Calculated results with some random noise added

compound & space group & system & functional & remark & result \\
\hline
Ge & - & As-B pair (As$_{Ge}$–B$_{Ge}$) & approximate HSE06 & - & binding energy (positive if they attract) (Fermi level at the conduction band's bottom) -0.07 eV \\
3C-SiC & F-43m & O on C's site next to O on C's site & approximate HSE06 & - & binding energy (positive if they attract) (O_C(+1) + O_C(+1) → O_C–O_C(+2)) 0.51 eV \\
monoclinic HfO2 & P21/c & Sr on Hf's site next to interstitial F & approximate HSE06 & Sr_Hf–F_i(0) can rearrange into a lower defect; the host may rearrange around Sr_Hf–F_i(0); Sr_Hf–F_i can rearrange into a lower defect; the host may rearrange around Sr_Hf(0); the host may rearrange around F_i(0); F_i can rearrange into a lower defect & binding energy (positive if they attract) (Sr_Hf(0) + F_i(0) → Sr_Hf–F_i(0)) 1.92 eV \\
α-quartz SiO$_2$ & - & F-Mg pair (F$_{O}$–Mg$_{Si}$) & approximate HSE06 & - & binding energy (positive if they attract) (Fermi level at the conduction band's bottom) -1.01 eV \\
zircon-type HfSiO$_4$ & - & La-Si pair (La$_{Hf}$–Si$_{Hf}$) & approximate HSE06 & - & binding energy (positive if they attract) (La_Hf(-1) + Si_Hf(0) → La_Hf–Si_Hf(-1)) 0.64 eV \\
cubic BAs & F$\bar{4}$3m & Be-C pair (Be$_{B}$–C$_{As}$) & approximate HSE06 & Be_B–C_As(0) may not be converged & binding energy (positive if they attract) (Be_B(-1) + C_As(-1) + 2 h⁺ → Be_B–C_As(0)) 0.31 eV \\
wurtzite GaN & P63mc & Cd on Ga's site next to a vacancy of Ga & approximate HSE06 & Cd_Ga–v_Ga(0) can rearrange into a lower defect; the host may rearrange around Cd_Ga–v_Ga(0); Cd_Ga–v_Ga can rearrange into a lower defect & binding energy (positive if they attract) (between neutral defects) 1.62 eV \\
HfZrO4 & Pc & Al on Zr's site next to W on Hf's site, an ordered alloy & approximate HSE06 & - & binding energy (positive if they attract) (Al_Zr(0) + W_Hf(+2) → Al_Zr–W_Hf(+2)) 0.93 eV \\
hexagonal BN & - & Al-B pair (Al$_{B}$–B$_{N}$) & approximate HSE06 & B_N(+1) may not be converged & binding energy (positive if they attract) (Al_B(0) + B_N(+1) → Al_B–B_N(+1)) 2.06 eV \\
β-Ga2O3 & C2/m & Fe on Ga's site next to Mg on Ga's site & approximate HSE06 & - & binding energy (positive if they attract) (Fe_Ga(0) + Mg_Ga(0) → Fe_Ga–Mg_Ga(0)) 0.45 eV \\
2H-WS$_2$ & - & Re-vacancy pair (Re$_{W}$–V$_{S}$) & approximate HSE06 & the donor level of Re_W is probably too deep & binding energy (positive if they attract) (Fermi level at the conduction band's bottom) 1.04 eV \\
monoclinic ZrO2 & P21/c & Si on Zr's site next to Ti on Zr's site & approximate HSE06 & - & binding energy (positive if they attract) (Fermi level at mid-gap) 0.13 eV \\